Surrogate-model predictions for possibly hypothetical materials (not simulated directly)

* Cd5 Cu2 Fe18 Ho2 O37 (Pca21, No. 29): ML-DFT-HSE06 electronic polarizability α_e 59.8 Å³ per formula unit
* Al2 Ga4 O9 (P4bm, No. 100): ML-r²SCAN and r²SCAN+rVV10 electronic polarizability α_e 16.6 Å³ per formula unit
* In5 Nb3 O18 Sb2 (Cmm2, No. 35): ML-DFT-HSE06 electronic polarizability α_e 43.4 Å³ per formula unit
* Nb1 S4 Tl3 (Pnma, No. 62): ML-r²SCAN and r²SCAN+rVV10 electronic polarizability α_e 35.1 Å³ per formula unit
* ZnBeTe2 (Cmmm): ML-r²SCAN and r²SCAN+rVV10 electronic polarizability α_e 16.8 Å³ per formula unit
* Sr5CaS6 (C2/m): ML-r²SCAN and r²SCAN+rVV10 electronic polarizability α_e 40.2 Å³ per formula unit
* H3 Te2 (Iba2, No. 45): ML-DFT-HSE06 electronic polarizability α_e 16.7 Å³ per formula unit
* Al2 Mg2 N4 Sr1 (Cm, No. 8): ML-DFT-r2SCAN electronic polarizability α_e 15.0 Å³ per formula unit